compound; symmetry; theory; electron DOS effective mass [m_0]
SrZnSe2; Pnma, orthorhombic; ML-r²SCAN+rVV10; 0.35
Cu2SnO4; Pnma, orthorhombic; ML-DFT-r2SCAN; 2.9
NiGaCr4O8; F-43m, cubic; ML-DFT-r2SCAN; 2.8
BaIrTeO6; P-31c, trigonal; ML-DFT-r2SCAN; 10.8
K4Au2BiAs; Amm2, orthorhombic; ML-r²SCAN+rVV10; 0.55
RuIn6Ga2O8; Fm-3m, cubic; ML-DFT-r2SCAN; 0.262
K3PbCl5; Pnma; ML-r²SCAN+rVV10; 5.1
C3H5Br7O7; Pc, monoclinic; ML-r²SCAN+rVV10; 8.0
K2NiSb2; Cmcm; ML-r²SCAN+rVV10; 1.63
ZnSn2SiO5; Pmc21; ML-r²SCAN+rVV10; 1.00
Na4In3SbS8; R-3m; ML-DFT-r2SCAN; 0.65
SnSiF6; R-3; ML-r²SCAN+U; 1.61
K3LiP2Se2O13; P-6m2, hexagonal; ML-DFT-r2SCAN; 0.90
CdAlPS; R3m, rhombohedral; ML-DFT-r2SCAN; 0.32
Ag3Sr2USe6; C2/m, monoclinic; ML-r²SCAN+rVV10; 8.8
Sr2Sc2O5; C2/c, monoclinic; ML-DFT-r2SCAN; 1.01
LiAl2(OH)6F; P63/mcm, hexagonal; ML-r²SCAN+rVV10; 0.53
C18H14N2O2S2; P21/c, monoclinic; ML-r²SCAN+rVV10; 6.4
CaZrMoO6; Pmmm, orthorhombic; ML-DFT-r2SCAN; 4.6
Si19H13CrO2; P-1, triclinic; ML-r²SCAN+rVV10; 3.1
Rb2W3Te3O16; C2; ML-DFT-r2SCAN; 6.7
Zn3AsBr2Cl; Pm, monoclinic; ML-r²SCAN+rVV10; 0.227
Cs2RhInH6; P-3m1, trigonal; ML-DFT-r2SCAN; 2.04
CdMn(SeO4)2; I-4m2, tetragonal; ML-r²SCAN+U; 0.37